Machine-learning estimates

Calculations on Na2CdS2 (Ibam) with ML-r²SCAN yield an electronic permittivity by r2SCAN of 4.13.
With ML-HSE, we obtain for orthorhombic InAgGeS4 (Imma) an electronic permittivity of 7.31.
With ML-HSE, we obtain for rhombohedral Rb4GeI6 (R-3c) an electronic permittivity of 3.59.
Calculations on rhombohedral CaHfB2O6 (R-3) with ML-r²SCAN yield an electronic permittivity of 3.19.
Calculations on CaS3 (P63mc) with ML-HSE yield an electronic permittivity of 4.96.
With ML-r²SCAN, we obtain for triclinic Cu12Cs3RbSe8 (P-1) an electronic permittivity by r2SCAN of 7.03.
Calculations on rhombohedral Ag3Li2RbP2 (R-3m) with ML-r²SCAN yield an electronic permittivity by r2SCAN of 9.4.
Calculations on rhombohedral Na3RhP6O12 (R-3m) with ML-r²SCAN yield an electronic permittivity of 3.01.
Calculations on SrCoAsO6 (P312) with ML-HSE yield an electronic permittivity of 4.85.
Calculations on triclinic Cu2Cr6Y2Rb4S15 (P-1) with ML-HSE06, on the structure from r²SCAN+rVV10 yield an electronic permittivity in HSE06 of 6.44.
Calculations on monoclinic TiFe4Bi4SrO15 (Cm) with ML-HSE06, on the structure from r²SCAN+U yield an electronic permittivity of 5.57.
Calculations on MgZnFeCuSe4 (Pmc21) with ML-HSE yield an electronic permittivity of 6.73.
With ML-r²SCAN, we obtain for orthorhombic Ga5As3S3 (Pmm2) an electronic permittivity by r2SCAN of 7.84.
With ML-HSE06, on the structure from r²SCANh, we obtain for B16Se15S (Cm) an electronic permittivity in HSE06 of 6.41.
With ML-r²SCAN, we obtain for monoclinic CaSnN2O8 (C2/m) an electronic permittivity by r2SCAN of 2.81.
With ML-r²SCAN, we obtain for cubic Rb2GeW3O12 (P4332) an electronic permittivity of 4.40.